crystal & space group & case & method & remark & result \\
\hline
Mg6SeO8 & Fm-3m & - & ML-r2SCAN+rVV10 & - & incompressibility 144 GPa \\
WO3 & R3c & (11-20) surface & ML-r²SCAN & - & γ_surf 0.80 J/m² \\
(11-24)-oriented Cr3Co2O10 surface & P6_3/mmc & from the bulk band edges & ML-r2SCAN+U & - & VBM depth below vacuum 6.96 eV \\
AlRuCoSi & P3m1 & - & ML-r²SCAN & - & plasma frequency ω_p 4.54 eV \\
interface between Al(111) and TiO2-terminated SrTiO3(001) & - & - & ML-r2SCAN+rVV10 with HSE06 band edges & - & Schottky barrier to the conduction band 0.06 eV \\
Cu2SiF6 & Pa-3 & - & ML-r2SCAN+U+rVV10 & - & ΔH_f -2.45 eV/atom \\
zinc oxide (ZnO) & P6_3mc & O-site vacancy & ML-r2SCAN with HSE06 band edges & further charges may be stable & (+1/0) charge transition level above the VBM 1.81 eV \\
(110)-oriented MgNaCl4 surface & P2/c & - & ML-r2SCAN+rVV10 & - & VBM depth below vacuum 7.65 eV \\
magnesium nitrate (Mg(NO3)2) & Pa-3 & (100) surface plane, from the bulk band edges & ML-HSE06 & - & VBM depth below vacuum 9.89 eV \\
ordered Mg0.2Cd0.8Te & I-4m2 & Rh substituting for Te & ML-r2SCAN+rVV10 with HSE06 band edges & further charges may be stable & (0/−1) charge transition level above the VBM 0.76 eV \\
(0001)-oriented 1:2 ordered perovskite barium calcium tantalate surface & - & from the bulk band edges & ML-r²SCAN & - & VBM depth below vacuum 2.97 eV \\
ordered Rb1.5Li0.5CuP & Pm & - & ML-r2SCAN+rVV10 & - & hole effective mass m_p* 1.83 mₑ \\
Ca2AuN & R3m & - & ML-r²SCAN & - & electron effective mass 0.255 mₑ \\
Sn2FeHo3O8 & P2_12_12_1 & - & ML-r2SCAN+rVV10 & - & ΔH_f -2.81 eV/atom \\
(11-20)-oriented Y2Ca3O6 surface & R-3c & - & ML-r²SCAN & - & γ_surf 1.04 J/m² \\
SnTiBa2O5 & P2_1/m & - & ML-r²SCAN & - & electronic part of the relative permittivity at the r²SCAN level 4.24 \\